| formula | symmetry | theory | shear modulus μ [GPa] |
|---|---|---|---|
| sodium indium sulfide Na5InS4 | Pbca | ML-r²SCAN+rVV10 | 12.8 |
| Sc3CoNi9Ge8P6 | R-3 | ML-r2SCAN | 76 |
| ZrSi64 | P-43m | ML-r2SCAN | 61 |
| cadmium cobalt bromide Cd2CoBr6 | P-31m | ML-r²SCAN+U+rVV10 | 10.8 |
| lanthanum zinc germanide LaZnGe3 | I4mm | ML-PBEsol | 22.1 |
| iron carbide Fe23C6 | Cm | ML-r2SCAN | 85 |
| molybdenum iron nickel oxide MoFeNiO | I-4m2 | ML-r2SCAN | 67 |
| hafnium zinc gallium germanide Hf2Zn3Ga2Ge | Pmmm | ML-r2SCAN | 67 |
| Y4GeTe2Se | P2/m | ML-r²SCAN+rVV10 | 44.2 |
| intermetallic YScRhPd | F-43m | ML-r2SCAN | 30.5 |
| Y2Al2Ga2O | I4/mmm | ML-r2SCAN | 59 |
| LaY3Al2Pd4Rh7 | P21/m | ML-r2SCAN | 47.8 |
| cobalt iron aluminum oxide CoFeAl2O6 | Cm | ML-r2SCAN | 93 |
| U2Ta2Fe6Ge8Mo | P4/mmm | ML-r2SCAN | 73 |
| Cd2SbI | I-42d | ML-r2SCAN | 7.8 |
| intermetallic Zr3Al2Pd2 | I4/mmm | ML-r2SCAN | 51 |
| yttrium iron rhodium hydride Y5FeRh4H30 | R-3m | ML-r2SCAN | 46.0 |
| intermetallic SrSc4Pt5 | P4/mmm | ML-r²SCAN+rVV10 | 45.0 |
| zirconium aluminum gallium sulfide Zr14AlGaS21 | P1 | ML-PBEsol | 39.2 |
| intermetallic Hf3Ti2Ga6 | C2/m | ML-r2SCAN | 79 |
| rubidium barium oxide Rb2BaO2 | P-3m1 | ML-r2SCAN | 12.2 |
| ordered NdTa2.25Nb0.75 | P31 | ML-r2SCAN | 31.3 |
| zirconium niobium palladium arsenide Zr4NbPd4As4 | I4/m | ML-r2SCAN | 59 |
| Al6Ge2CSb | R3 | ML-r2SCAN | 42.6 |